Machine-learning estimates for known or invented materials

[ML-r2SCAN meta-GGA] (110)-oriented Ba2Rh4Bi3 surface (space group #64): H adsorption energy (r2SCAN) = -0.73 eV
[ML-r2SCAN meta-GGA] interface between ScH2 and H-terminated diamond(100): interfacial energy γ = 1.46 J/m2
[ML-r2SCAN meta-GGA] Cs2CeCu2S2O (space group #189): bulk modulus K = 37.2 GPa
[ML-r2SCAN meta-GGA] LiCaN (space group #62): static dielectric constant ε_0 = 13.6